| crystal | space group | theory | result |
|---|---|---|---|
| CoAl3 | #194 | ML-r²SCAN, quasi-harmonic to first order | average linear CTE at 300 K (r2SCAN) 10.4 ppm/K |
| LiIrGe4(101) | #140 | ML-r²SCAN+rVV10 | work function 4.02 eV |